Machine-learning estimates, not calculations

According to ML-predicted HSE06, a nearest-neighbor pair of arsenic at an oxygen site and substitutional aluminum on the hafnium sublattice in ferroelectric orthorhombic HfO2 (remark: shallow levels aren't counted) has a -1/-2 ionization level above the VBM of 2.99 eV.